Calculated results with some random noise added

| Formula | System | Theory | Ε(+1/-1) above the valence band maximum [eV] |
|---|---|---|---|
| β-Si3N4 | phosphorus replacing a silicon atom | approximate HSE06 | 4.18 |